Task: estimate the ML-DFT-r2SCAN result for Ir at infinite dilution in Ag [No. 225].
Answer: enthalpy of solution from the pure element 1.6 eV